lanthanum sesquiselenide(1 0 -1) slab in P21/m, no. 11, from the bulk band edges by ML-r2SCAN+rVV10 → valence band maximum below the vacuum level 5.15 eV
MgCdS2 in Pmn21, (100) surface, from the bulk band edges by ML-r2SCAN+rVV10 → valence band maximum below the vacuum level 6.55 eV
sulphur(1 1 0) slab in Pm-3n, no. 223, from the bulk band edges by ML-HSE06 → valence band maximum below the vacuum level 6.65 eV
MnZrO4 in P21/c, (11-1) surface, from the bulk band edges by ML-r2SCAN+U → valence band maximum below the vacuum level 7.46 eV